aluminium diboride-structured YB2(10−11)/Ir(111) interface by ML-r2SCAN+rVV10 (remark: this method failed a lab check) => interface separation energy 4.0 J m⁻²
K3NpSn2S6 (potassium neptunium tin sulfide) in C2/m by ML-r2SCAN+rVV10 => plasma frequency 1.1 eV
SrSiIn2 in Cmcm, (010) surface plane by ML-r²SCAN => E_vac − E_F 3.5 eV
amorphous Al41Li38Si21 oxide by ML-r2SCAN with HSE06's shift (remark: a learned potential made the glass; this method failed a lab check) => predicted E_Tauc 5.9 eV
crystalline MoNbC2 on amorphous HfO2 with 2 O/nm² between them by ML-r²SCAN (remark: a learned potential made the glass; this method failed a lab check) => effective workfunction Φ_eff 5.2 eV
TaVPb2 intermetallic in R3 by ML-r²SCAN => predicted bandgap 0.0 eV
PdTiCl6 (palladium titanium chloride) in I2_12_12_1 by ML-r²SCAN => ε_∞ (r2SCAN) 4.1
Li4U4Ag4Se3S9 in Cmcm by ML-r²SCAN => electron band mass 6 m_0